Task: estimate the ML-r²SCAN result for ordered Mg0.8Cd1.2FeSbO6 (R3).
Answer: hole mass 6.5 m_0